ML estimates for known or invented materials

[ML-r²SCAN+rVV10] film of Mg(0001) on CdF2(111) (remark: this method failed a lab check): work of separation = 1.35 J/m²
[ML-r²SCAN+rVV10] V(110) on CaMoO4(112) (scheelite structure) (remark: this method failed a lab check): work of separation = 2.59 J/m²
[ML-r²SCAN+rVV10] film of Cu3Au(111) on YF3(111) (remark: this method failed a lab check): work of separation = 0.53 J/m²
[ML-r²SCAN+rVV10] film of CuPd(110) on Ta-ended Ta2N(10−11) (remark: this method failed a lab check): work of separation = 4.59 J/m²
[ML-r²SCAN+rVV10] film of Sc(0001) on YF3(010) (remark: this method failed a lab check): work of separation = 0.93 J/m²
[ML-r²SCAN+rVV10] film of Pb(111) on LiCl(110) (remark: this method failed a lab check): work of separation = 0.27 J/m²
[ML-r²SCAN+rVV10] film of Ir(111) on CoSi2(110) (remark: this method failed a lab check): work of separation = 4.69 J/m²
[ML-r²SCAN+rVV10] Be(0001) on C-ended Ti3AlC(001) (antiperovskite structure) (remark: this method failed a lab check): work of separation = 3.07 J/m²
[ML-r²SCAN+rVV10] film of NiAl(110) on B-ended AlB2(10−14) (remark: this method failed a lab check): work of separation = 2.65 J/m²
[ML-r²SCAN+rVV10] film of Ni(111) on CeO2(110) (remark: this method failed a lab check): work of separation = 1.75 J/m²
[ML-r²SCAN+rVV10] film of Ru(0001) on Ta2B(101) (remark: this method failed a lab check): work of separation = 5.28 J/m²
[ML-r²SCAN+rVV10] Ga(010) on Si3N4(10−10) (α-silicon nitride structure) (remark: this method failed a lab check): work of separation = 1.96 J/m²
[ML-r²SCAN+rVV10] film of Ni(111) on Al-ended Ti2AlN(0001) (remark: this method failed a lab check): work of separation = 4.35 J/m²
[ML-r²SCAN+rVV10] film of Ir(111) on VSi-ended V3Si(001) (remark: this method failed a lab check): work of separation = 5.37 J/m²
[ML-r²SCAN+rVV10] film of Nb(110) on B2O3(01−11) (remark: this method failed a lab check): work of separation = 0.86 J/m²
[ML-r²SCAN+rVV10] film of Ag(111) on KTaO3(110) (remark: this method failed a lab check): work of separation = 0.58 J/m²
[ML-r²SCAN+rVV10] Pb(111) on SiO2(101) (α-cristobalite structure) (remark: this method failed a lab check): work of separation = 0.21 J/m²
[ML-r²SCAN+rVV10] film of Pb(001) on TiSi-ended Ti5Si3(0001) (remark: this method failed a lab check): work of separation = 1.50 J/m²
[ML-r²SCAN+rVV10] film of K(110) on rutile-type TiO2(110) (remark: this method failed a lab check): work of separation = 1.50 J/m²
[ML-r²SCAN+rVV10] film of Fe(110) on Sr-ended SrHfO3(101) (remark: this method failed a lab check): work of separation = 1.35 J/m²
[ML-r²SCAN+rVV10] film of Ir(001) on PdSi(011) (remark: this method failed a lab check): work of separation = 4.44 J/m²
[ML-r²SCAN+rVV10] film of Zr(0001) on AlF3(01−12) (remark: this method failed a lab check): work of separation = 1.28 J/m²
[ML-r²SCAN+rVV10] W(110) on Sn-ended SrSnO3(010) (orthorhombic perovskite structure) (remark: this method failed a lab check): work of separation = 3.09 J/m²